Estimated by a model fitted to DFT

{"compound": "bixbyite Y2O3", "system": "Cu interstitial adjacent to Se on the O site", "method": "ML-HSE06", "remark": "shallow levels aren't counted", "transition level (+/−) above Ev [eV]": 4.74}
{"compound": "InGaZnO4", "space_group": "P2/m", "system": "Cd on Zn's site next to Fe on In's site, an ordered alloy", "method": "ML-predicted HSE06", "Eb for EF at the CBM (positive if bound) [eV]": 0.06}